Every entry in this file is a machine-learned estimate of what the listed functional would return, not a calculated or measured result. Some random noise has been added.

If you need the binding energy (positive if they attract) (between neutral defects) for the Ti interstitial neighboring Sn-site Pd in α-SnO, ML-DFT-HSE06 gives 3.24 eV.
According to ML-DFT-HSE06, the pair binding energy (positive = bound) for neutral defects for interstitial N next to interstitial Pt in CaF2 (Fm-3m) equals 6.2 eV.
With the ML-DFT-HSE06 functional, the binding energy Eb for neutral pair from neutral constituents (isolated defects minus complex) for interstitial Na next to interstitial O in Cu2O (Pn-3m) works out to 1.7 eV.
Note on the vacancy-cadmium pair (Vac(Zn)–Cd(Zn)) in zinc-blende ZnSe: binding energy (positive if they attract) (between neutral defects) with ML-DFT-HSE06 is 0.95 eV.
Here the binding energy Eb (neutral pair from neutral constituents, energy released on pairing) for interstitial Cl complexed with a substitutional Au impurity at the Ga site in wurtzite GaN (No. 186) is given by ML-DFT-HSE06 as 2.3 eV.
The ML-DFT-HSE06 value of the binding energy (positive if they attract) (between neutral defects) for B on Ga's site next to interstitial Al in β-Ga2O3 (C2/m) is 1.89 eV.
Here the pairing energy (isolated neutral defects minus neutral pair, positive if bound) for a complex of the tin-on-W substitution and manganese on the W sublattice at nearest-neighbour separation in monolayer WS2 is given by ML-DFT-HSE06 as 1.0 eV.
Estimated binding energy of the complex (neutral pair from neutral constituents, isolated defects minus complex) for interstitial Ta next to interstitial W in zinc-blende InP (F-43m) (ML-DFT-HSE06): about 1.8 eV.
Going by ML-DFT-HSE06, the pairing energy for neutral defects (energy cost of separating the pair) for B on Mo's site next to Ca on Mo's site in 2H-MoS2 (P63/mmc) should be about 1.2 eV.
Method: ML-DFT-HSE06; property: pairing energy (energy released on pairing) for neutral pair from neutral constituents; structure: Fe substituting for Zr neighboring Au substituting for Si (FeZr–AuSi) in tetragonal zirconium orthosilicate (I41/amd, no. 141); value: about 1.2 eV.
Modelling the Zn$_\text{Al}$-S$_\text{N}$ associate in AlN with ML-DFT-HSE06, one finds that the complex binding energy (positive means attraction) for neutral defects is 5.71 eV.
This section concerns the nearest-neighbour configuration of the Se_S substitutional defect and bismuth on the S sublattice in monolayer MoS2, whose binding energy (neutral pair relative to its separate neutral parts, positive if bound) in ML-DFT-HSE06 is -0.2 eV.
Based on ML-DFT-HSE06, the pairing energy (neutral defects, positive means attraction) for a pair made of a Mo substitutional and a Sr substitutional in cubic diamond (carbon) is estimated at 2.97 eV.
Evaluating the pairing energy (isolated neutral defects minus neutral pair, positive if bound) for monolayer MoSe2 with a single titanium adatom sitting right next to the nitrogen-on-Se substitution with ML-DFT-HSE06 gives 3.0 eV.
The table lists the ML-DFT-HSE06 binding energy (positive if they attract) (between neutral defects) for the Be_B–Bi_As pair in cubic BAs as 0.7 eV.
Method: ML-DFT-HSE06; property: complex binding energy (> 0 is attractive) for neutral defects; structure: a complex of a substitutional Cl impurity at the S site and a substitutional Sb impurity at the S site (Cl(S)–Sb(S)) in tungstenite (tungsten(IV) sulfide) (P6₃/mmc); value: 0.9 eV.
With exchange and correlation described by ML-DFT-HSE06, the E_bind (positive means attraction) for neutral defects for an interstitial vanadium atom adjacent to an interstitial Al atom in ZnTe (F-43m) is 1.7 eV.
